# A fitted model's guesses for known or invented materials (not calculations)

[ML-r2SCAN+rVV10 shifted to the HSE06 gap] Sn₁₃H₉BrO (P1̄): optical anisotropy Δn (589 nm) = 0.8